{"compound": "tetragonal HfMgSnAs", "space_group": "P4/nmm, #129", "system": "(1 1 3) slab", "method": "ML-RPBE", "energy of carbon adsorption with the revised Perdew–Burke–Ernzerhof (RPBE) functional [eV]": 2.82}
{"compound": "tetragonal HfZrAu", "space_group": "I4mm, #107", "system": "(1 0 2) slab", "method": "ML-r2SCAN meta-GGA", "adsorption energy E_ads of H at the r2SCAN level [eV]": -1.10}
{"compound": "tetragonal SrHo₂HgS₅", "space_group": "I4/mcm, #140", "system": "(1 1 2) slab", "method": "ML-RPBE", "energy of nitrogen adsorption with the revised Perdew–Burke–Ernzerhof (RPBE) functional [eV]": 1.63}
{"compound": "tetragonal TiZnGa₂", "space_group": "P4/mmm, #123", "system": "(1 1 1) slab", "method": "ML-RPBE", "RPBE adsorption energy of CO [eV]": -1.13}
{"compound": "monoclinic SrGa₂P₂", "space_group": "P2/m, #10", "system": "(0 0 1) slab", "method": "ML-RPBE", "RPBE adsorption energy of CO [eV]": -0.26}
{"compound": "C15 TmIr₂", "system": "(1 1 1) slab", "method": "an ML model of the study of adsorption in HSE06 (starting from r²SCAN's structures)", "HSE06 ΔE_ads(Cl) [eV]": -2.68}
{"compound": "tetragonal LaYN₂", "space_group": "P4/nmm, #129", "system": "(2 0 1) slab", "method": "ML-r2SCAN meta-GGA", "adsorption energy of OH calculated with the r²SCAN functional [eV]": -0.99}
{"compound": "orthorhombic CuInSeS", "space_group": "I2₁2₁2₁, #24", "system": "(0 1 2) slab", "method": "ML-RPBE", "energy of oxygen adsorption with the revised Perdew–Burke–Ernzerhof (RPBE) functional [eV]": 2.00}
{"compound": "Ga3Al4", "space_group": "I4/mmm", "system": "(001) surface", "method": "ML-r2SCAN meta-GGA", "adsorption energy E_ads of H at the r2SCAN level [eV]": 0.26}
{"compound": "tetragonal Pd₄AgHg₃", "space_group": "P4/mmm, #123", "system": "(2 0 1) slab", "method": "ML-r2SCAN meta-GGA", "adsorption energy E_ads of O at the r2SCAN level [eV]": 1.87}
{"compound": "In6Si7", "space_group": "R-3m", "system": "(10-14) surface", "method": "an ML model of the study of adsorption in HSE06+D4 (starting from r²SCAN+rVV10's structures)", "E_ads(O) from HSE06+D4 [eV]": -0.96}
{"compound": "trigonal CeZr₄VC₄O₂", "space_group": "P3̄m1, #164", "system": "(101̄4) slab", "method": "an ML model of the study of adsorption in HSE06+D4 (starting from r²SCAN's structures)", "CO adsorption energy (HSE06+D4) [eV]": -2.07}
{"compound": "rhombohedral PdHfF₆", "space_group": "R3̄, #148", "system": "(011̄2) slab", "method": "ML-RPBE", "energy of carbon adsorption with the revised Perdew–Burke–Ernzerhof (RPBE) functional [eV]": 4.53}
{"compound": "tetragonal Mn₄IrPd₃", "space_group": "P4mm, #99", "system": "(1 0 2) slab", "method": "ML-BEEF-vdW, on RPBE's structures", "energy of adsorption Ead of nitrogen at the BEEF-vdW level [eV]": -0.40}
{"compound": "Cu10Si5Ni3Rh2", "space_group": "Cmcm", "system": "(100) surface", "method": "ML-RPBE", "RPBE adsorption energy of CH₃ [eV]": 0.81}
{"compound": "ZrPtCu", "space_group": "Cmcm", "system": "(130) surface", "method": "an ML model of the study of adsorption in HSE06 (starting from r²SCAN's structures)", "HSE06 ΔE_ads(C) [eV]": 2.63}
{"compound": "orthorhombic MnMoTeO₆", "space_group": "P2₁2₁2, #18", "system": "(0 1 0) slab", "method": "ML-RPBE", "energy of hydrogen adsorption with the revised Perdew–Burke–Ernzerhof (RPBE) functional [eV]": 0.25}
{"compound": "tetragonal HfMn₄Pd₁₅", "space_group": "P4/mmm, #123", "system": "(1 0 0) slab", "method": "ML-RPBE", "energy of sulfur adsorption with the revised Perdew–Burke–Ernzerhof (RPBE) functional [eV]": -1.74}
{"compound": "double perovskite Nd₂ZnIrO₆", "system": "(0 1 1) slab", "method": "ML-RPBE", "energy of hydrogen adsorption with the revised Perdew–Burke–Ernzerhof (RPBE) functional [eV]": -0.79}
{"compound": "rhombohedral NaGaSn₇", "space_group": "R3m, #160", "system": "(112̄0) slab", "method": "ML-BEEF-vdW, on RPBE's structures", "energy of adsorption Ead of sulfur at the BEEF-vdW level [eV]": -0.80}
{"compound": "cubic Pt₃In", "space_group": "Pm3̄m, #221", "system": "(1 1 1) slab", "method": "ML-RPBE", "energy of hydrogen adsorption with the revised Perdew–Burke–Ernzerhof (RPBE) functional [eV]": -0.47}
{"compound": "hexagonal TiOs₄Te₈", "space_group": "P6₃/mmc, #194", "system": "(0001) slab", "method": "ML-r2SCAN meta-GGA", "adsorption energy E_ads of F at the r2SCAN level [eV]": -1.54}
{"compound": "tetragonal ordered BiOI₀.₅Cl₀.₅", "space_group": "P4/nmm, #129", "system": "(1 0 0) slab", "method": "ML-r2SCAN meta-GGA", "adsorption energy E_ads of H at the r2SCAN level [eV]": 0.79}
{"compound": "tetragonal YScNi₂Sb₂", "space_group": "P4̄m2, #115", "system": "(0 0 1) slab", "method": "an ML model of the study of adsorption in HSE06+D4 (starting from r²SCAN's structures)", "E_ads(Cl) from HSE06+D4 [eV]": -2.48}
{"compound": "hexagonal La₁₁Cu₁₁Si₃Ni₆", "space_group": "P6₃mc, #186", "system": "(101̄1) slab", "method": "ML-RPBE", "RPBE adsorption energy of CO [eV]": -1.83}
{"compound": "orthorhombic Ba₃Al₁₂S₂₀", "space_group": "Pmn2₁, #31", "system": "(0 1 0) slab", "method": "an ML model of the study of adsorption in HSE06 (starting from r²SCAN's structures)", "HSE06 ΔE_ads(Cl) [eV]": -1.53}
{"compound": "monoclinic Cr₅MnCo₆", "space_group": "P2/m, #10", "system": "(0 0 1) slab", "method": "an ML model of the study of adsorption in HSE06 (starting from r²SCAN's structures)", "HSE06 ΔE_ads(F) [eV]": -1.04}
{"compound": "ZnSi6Pt3", "space_group": "R-3", "system": "(10-14) surface", "method": "an ML model of the study of adsorption in HSE06 (starting from r²SCAN+rVV10's structures)", "HSE06 adsorption energy of CO [eV]": -0.69}
{"compound": "Co4Ge3Y5", "space_group": "Pca21", "system": "(110) surface", "method": "ML-RPBE", "RPBE adsorption energy of CH₃ [eV]": 0.10}
{"compound": "Ti2Ge5P5Pd3", "space_group": "P4/mmm", "system": "(100) surface", "method": "ML-RPBE", "energy of sulfur adsorption with the revised Perdew–Burke–Ernzerhof (RPBE) functional [eV]": -0.94}
{"compound": "rhombohedral Mn₂Co₃SbO₈", "space_group": "R3̄m, #166", "system": "(011̄2) slab", "method": "ML-RPBE", "energy of hydrogen adsorption with the revised Perdew–Burke–Ernzerhof (RPBE) functional [eV]": -0.29}
{"compound": "tetragonal TiPd₅Zn₄", "space_group": "P4/mmm, #123", "system": "(0 0 1) slab", "method": "ML-RPBE", "energy of carbon adsorption with the revised Perdew–Burke–Ernzerhof (RPBE) functional [eV]": 3.60}